Crystal, Symmetry, Theory, Refractive index nc at 589 nm
rhombohedral Ru3Ti2P2, "R3m, rhombohedral", ML-r2SCAN shifted to the HSE06 gap, 6.03
orthorhombic GaLiCl4, "Cmcm, orthorhombic", ML-r2SCAN+rVV10 shifted to the HSE06 gap, 1.72
monoclinic AgHf2CsP3Se11, "P2_1/m, monoclinic", ML-r2SCAN+rVV10 shifted to the HSE06 gap, 2.84
Rb2Hg3Br8, C2/m, ML-r2SCAN+rVV10 shifted to the HSE06 gap, 1.93